Estimates, from a fitted model

For each compound: ML-estimated band gap [eV]; ML-estimated linear coefficient of thermal expansion [10⁻⁶ K⁻¹]; ML-estimated coefficient of thermal conductivity [W/(cm K)]; ML-estimated formation enthalpy [eV/atom]; ML-estimated bulk modulus K [GPa]
Sc$_{0.6}$Al$_{1.4}$ZnO$_{4}$ 5.55 6.9 0.080 -3.1 189
TiIrAs 1.55 8.3 0.107 -0.9 179
Sr$_{2}$MgTeO$_{6}$ 4.29 10.5 0.0350 -2.7 140
Sr$_{2}$InMoO$_{6}$ 1.10 10.1 0.0264 -2.6 146
BTiNbO$_{6}$ 3.15 5.5 0.0473 -2.9 151
Mg$_{0.97}$Ni$_{0.03}$Ti$_{2}$P$_{2}$O$_{10}$ 3.17 7.2 0.0310 -2.9 103
AlP$_{2}$ 1.41 6.9 0.085 -0.50 84
La$_{2}$As$_{3}$N$_{7}$ 2.79 9.3 0.060 -0.50 108
Na$_{2}$TeF$_{6}$ 5.43 30.3 0.0118 -2.5 27.4
Ca2SnTe4 0.78 16.4 0.0088 -1.1 27.1
Sb$_{0.53}$Bi$_{0.47}$SeI 1.43 22.7 0.0061 -0.32 22.7
Gd$_{0.98}$Eu$_{0.02}$H$_{3}$O$_{3}$ 5.71 15.2 0.0308 -2.1 71
K$_{2}$Al$_{2}$GeSe$_{6}$ 2.50 20.7 0.0085 -1.1 18.5
K$_{0.92}$Na$_{0.08}$TaWO$_{6}$ 3.64 6.4 0.0219 -2.6 93
Ca$_{0.06}$Zn$_{0.94}$O 3.27 5.1 0.112 -1.9 134
Pb0.96Sn0.04Se 0.16 19.6 0.0150 -0.50 52
Sr$_{4}$Ga$_{5}$CuSe$_{12}$ 1.97 13.3 0.0073 -1.3 43.1
BaSr$_{2}$FeO$_{6}$ 0.97 13.5 0.0155 -2.4 88
I19Pt3Rb7 1.33 42.1 0.0056 -0.9 13.9
SrLa$_{2}$ZnO$_{5}$ 4.75 14.0 0.0193 -3.2 117
Al$_{2}$Na$_{2}$Dy$_{2}$S$_{3}$Cl$_{8}$ 4.28 19.7 0.0094 -2.1 24.7
Nd$_{0.8}$Sm$_{1.2}$Ir$_{2}$O$_{7}$ 0.19 7.2 0.0300 -2.3 185
Be$_{0.3}$Zn$_{0.7}$Se 3.35 8.4 0.053 -0.9 72
Al0.59Ga0.41N 4.73 3.8 0.350 -1.3 204
Sn$_{0.98}$V$_{0.02}$Se 0.85 16.4 0.0145 -0.44 33.5
H4SnBr4O2 3.07 30.6 0.0102 -0.9 11.6
Au$_{1.96}$Ag$_{0.04}$S 2.24 9.9 0.0176 -0.04 48.9
La$_{3}$ScCuSe$_{7}$ 1.36 12.4 0.0082 -1.9 62
Zn$_{0.86}$In$_{0.14}$S [#186] 3.25 7.2 0.0417 -1.0 71
BaCuGaS$_{3}$ [#62] 2.55 13.6 0.0098 -1.4 54
BiSCl$_{0.35}$I$_{0.65}$ 1.65 21.6 0.0070 -0.51 25.9
I0.95Al0.05 1.30 43.2 0.0062 -0.17 9.0